According to ML-r2SCAN+rVV10 with HSE06 band edges, Ni3S2(01-12) [R32] on a BaMoO4(001) [I41/a] substrate (remark: this method failed a lab check) has a φBn of 1.37 eV. According to ML-r2SCAN+rVV10 with HSE06 band edges, TiSi2(010) [Cmcm] on an YPO4(100) [I41/amd] substrate, coincidence cell 3 (remark: this method failed a lab check) has a φBn of 2.61 eV. According to ML-r2SCAN+rVV10 with HSE06 band edges, Ti5Te4(100) [I4/m] on a BaTiO3(100) [P4mm] substrate (remark: this method failed a lab check) has a φBn of 0.15 eV. At the ML-r2SCAN+rVV10 with HSE06 band edges level, Pt(100) [Fm-3m] on a BeS(110) [F-43m] substrate (remark: this method failed a lab check) shows a φBn of 1.90 eV.